Formula; Method; Result
R-3c LaAlO3(01-12) on F-43m SiGe(110); ML-r2SCAN+rVV10 with HSE06 band edges; valence band step from SiGe to LaAlO3 -3.27 eV
CoAsS(010) [Pca21]/Li3N(11-20) [P6/mmm] interface, lattice match 2; ML-r2SCAN+rVV10 with HSE06 band edges; valence band step from Li3N to CoAsS 0.02 eV
Fdd2 Sr3P4(010) on Cmcm CaSO4(010); ML-r2SCAN+rVV10 with HSE06 band edges; valence band step from CaSO4 to Sr3P4 4.89 eV
BaNiO3(10-10) [P63/mmc]/BeO(10-10) [P63mc] interface; ML-r2SCAN+rVV10 with HSE06 band edges; valence band step from BeO to BaNiO3 0.98 eV
BaS(100) [Fm-3m]/Ba3P4(100) [Fdd2] interface; ML-r2SCAN+rVV10 with HSE06 band edges; valence band step from Ba3P4 to BaS -1.49 eV
Ga7Te10(01-12) [R32]/LaScO3(001) [Pnma] interface; ML-r2SCAN+rVV10 with HSE06 band edges; valence band step from LaScO3 to Ga7Te10 2.09 eV
NaCl(100) [Fm-3m]/BiScO3(010) [Cc] interface; ML-r2SCAN+rVV10 with HSE06 band edges; valence band step from BiScO3 to NaCl -1.04 eV
AgCuS(010) [Cmcm]/SiO2(10-10) [P3221] interface; ML-r2SCAN+rVV10 with HSE06 band edges; valence band step from SiO2 to AgCuS 3.95 eV
R-3c RhF3(01-12) on F-43m InP(100), fit 2; ML-r2SCAN+rVV10 with HSE06 band edges; valence band step from InP to RhF3 -1.16 eV
FeSe2(010) [Pnnm]/BaHI(001) [P4/nmm] interface; ML-r2SCAN+rVV10 with HSE06 band edges; valence band step from BaHI to FeSe2 0.99 eV
CdSnP2(100) [I-42d]/PbZrO3(001) [Pbam] interface; ML-r2SCAN+rVV10 with HSE06 band edges; valence band step from PbZrO3 to CdSnP2 1.28 eV
CuRhO2(01-12) [R-3m]/MoSe2(0001) [P63/mmc] interface, lattice match 2; ML-r2SCAN+rVV10 with HSE06 band edges; valence band step from MoSe2 to CuRhO2 -0.24 eV
AgBr(100) [Fm-3m]/Si(100) [Fd-3m] interface; ML-r2SCAN+rVV10 with HSE06 band edges; valence band step from Si to AgBr -0.77 eV
C2/c Nb2O5(100) on P42/nmc Zn3P2(001); ML-r2SCAN+rVV10 with HSE06 band edges; valence band step from Zn3P2 to Nb2O5 -3.86 eV
MoO3(100) [Pnma]/Ba3P2O8(01-12) [R-3m] interface; ML-r2SCAN+rVV10 with HSE06 band edges; valence band step from Ba3P2O8 to MoO3 -1.88 eV
B6P(10-11) [R-3m]/WSe2(0001) [P63/mmc] interface; ML-r2SCAN+rVV10 with HSE06 band edges; valence band step from WSe2 to B6P -1.88 eV
Ba4As2O(001) [I4/mmm]/BaMg2Bi2(0001) [P-3m1] interface; ML-r2SCAN+rVV10 with HSE06 band edges; valence band step from BaMg2Bi2 to Ba4As2O -0.82 eV
AgBr(110) [Fm-3m]/BaTiO3(11-20) [R3m] interface, lattice match 2; ML-r2SCAN+rVV10 with HSE06 band edges; valence band step from BaTiO3 to AgBr 1.04 eV
Fm-3m LaN(100) on Pbca HfO2(010); ML-r2SCAN+rVV10 with HSE06 band edges; valence band step from HfO2 to LaN 2.44 eV
Fm-3m NaBr(100) on P4/nmm BiOCl(001); ML-r2SCAN+rVV10 with HSE06 band edges; valence band step from BiOCl to NaBr 1.40 eV
V2O5(001) [P21/m]/AgCoO2(10-10) [P63/mmc] interface; ML-r2SCAN+rVV10 with HSE06 band edges; valence band step from AgCoO2 to V2O5 -1.32 eV
CuI(100) [F-43m]/SrO(100) [Fm-3m] interface; ML-r2SCAN+rVV10 with HSE06 band edges; valence band step from SrO to CuI 1.54 eV
MnO(100) [Fm-3m]/Ca2Al2O5(110) [Ima2] interface; ML-r2SCAN+rVV10 with HSE06 band edges; valence band step from Ca2Al2O5 to MnO 0.58 eV
ScNbO4(010) [P2/c]/MgF2(110) [P42/mnm] interface; ML-r2SCAN+rVV10 with HSE06 band edges; valence band step from MgF2 to ScNbO4 2.44 eV
Fm-3m GeTe(100) on P-4m2 Ga2AsP(100) [zincblende (110)]; ML-r2SCAN+rVV10 with HSE06 band edges; valence band step from Ga2AsP to GeTe 0.65 eV
Lu2SiO5(20-1) [C2/c]/Ge(110) [Fd-3m] interface, lattice match 3; ML-r2SCAN+rVV10 with HSE06 band edges; valence band step from Ge to Lu2SiO5 -4.07 eV
Sc2O3(110) [Ia-3]/SiGe(110) [F-43m] interface; ML-r2SCAN+rVV10 with HSE06 band edges; valence band step from SiGe to Sc2O3 -4.12 eV
P63/mmc MoS2(0001) on Pnma Bi2S3(100); ML-r2SCAN+rVV10 with HSE06 band edges; valence band step from Bi2S3 to MoS2 0.38 eV
InGaAs2(100) [P-4m2] [zincblende (110)]/AlInAs2(112) [P-4m2] [zincblende (110)] interface, lattice match 2; ML-r2SCAN+rVV10 with HSE06 band edges; valence band step from AlInAs2 to InGaAs2 0.30 eV
Pnma GeS(100) on Fm-3m Cs2SnCl6(111); ML-r2SCAN+rVV10 with HSE06 band edges; valence band step from Cs2SnCl6 to GeS 2.87 eV
LaAlO3(100) [Pm-3m]/HgSe(100) [F-43m] interface, lattice match 2; ML-r2SCAN+rVV10 with HSE06 band edges; valence band step from HgSe to LaAlO3 -1.94 eV
Al4C3(0001) [R-3m]/PtS(100) [P42/mmc] interface; ML-r2SCAN+rVV10 with HSE06 band edges; valence band step from PtS to Al4C3 -0.40 eV